Estimated by a model fitted to DFT

film of TaNi3(001) [Pmmn] on SrZn2P2(10-11) [P-3m1] | surrogate r2SCAN+rVV10 (remark: this method failed a lab check: work of separation) | work of separation W_sep 1.88 J/m²